# A fitted model's guesses (not calculations)

1. 37Ta<sub>2</sub>O<sub>5</sub>–55.1MgO–8B<sub>2</sub>O<sub>3</sub> glass (mol%): ML-DFT-r2SCAN (remark: a learned potential made the glass) static k value 14
2. 63.3Al<sub>2</sub>O<sub>3</sub>–20.2Y<sub>2</sub>O<sub>3</sub>–16.5SiO<sub>2</sub> glass (mol%): ML-DFT-r2SCAN (remark: a learned potential made the glass) static k value 10
3. Si<sub>0.51</sub>Al<sub>0.49</sub>O<sub>0.702</sub>N<sub>0.702</sub> glass: ML-DFT-r2SCAN (remark: a learned potential made the glass) static k value 8
4. 46.2ZrO<sub>2</sub>–46.2MgO–7.5La<sub>2</sub>O<sub>3</sub> glass (mol%): ML-DFT-r2SCAN (remark: a learned potential made the glass) static k value 19
5. C<sub>52</sub>Si<sub>48</sub> glass (2.627 g/cc): ML-DFT-r2SCAN (remark: a learned potential made the glass) static k value 12
6. 75.8HfO<sub>2</sub>–9.9Nb<sub>2</sub>O<sub>5</sub>–14.3SiO<sub>2</sub> glass (mol%): ML-DFT-r2SCAN (remark: a learned potential made the glass) static k value 17
7. 41.8Sc<sub>2</sub>O<sub>3</sub>–58.2WO<sub>3</sub> glass (mol%): ML-DFT-r2SCAN (remark: a learned potential made the glass) static k value 15
8. 87TeO<sub>2</sub>–13SiO<sub>2</sub> glass (mol%): ML-DFT-r2SCAN (remark: a learned potential made the glass) static k value 20